Estimates from a network trained on simulations (not first-principles results):

Ba2AlS4(01-1) surface (P-1), from the bulk band edges by ML-r2SCAN+rVV10 => ionization energy 4.44 eV
Pt2Ti3W2N4 (P-3m1) by ML-DFT-r2SCAN => shear modulus 116 GPa